Surrogate-model predictions

compound, symmetry, system, method, remark, result
gallium(III) antimonide, -, "migration of the Bi interstitial, q = -1", ML-estimated r2SCAN, -, migration barrier 1.06 eV
beta-trisilicon tetranitride, "P63/m, #176", Cd–Ag defect pair (Cd(Si)–Ag(Si)), ML-predicted HSE06, -, E_b for (Ag(Si)–Cd(Si))′′′ formed from Ag(Si)′ + Cd(Si)′′ (positive if bound) -0.48 eV
A-lanthanum sesquioxide, -, O–Sn defect pair (O(i)–Sn(La)), estimated HSE06, shallow levels aren't counted, E_CBM - E(+1/-1) 3.44 eV
tin(IV) oxide, "P42/mnm, #136", "migration of the Sb(Sn)–V(Sn) pair, rutile, q = -3", ML-estimated HSE06, -, migration barrier 3.18 eV
wurtzite AlN, P63mc, Cl on N's site next to a vacancy of Al, ML-predicted HSE06, shallow levels aren't counted, E(+1/0) - E_VBM 1.59 eV
monoclinic ZrO2, P21/c, Nb on Zr's site next to interstitial Mn, surrogate HSE06, shallow levels aren't counted, E(+3/+2) - E_VBM 2.43 eV
bixbyite diindium trioxide, -, Sn–S defect pair (Sn(In)–S(O)), estimated HSE06, shallow levels aren't counted, E(+5/+3) - E_VBM 0.52 eV
monoclinic HfO2, P21/c, In on Hf's site next to interstitial Be, ML-predicted HSE06, -, E_b for (In(Hf)–Be(i))′′′ formed from In(Hf)′ + Be(i)′′ (positive if bound) 0.07 eV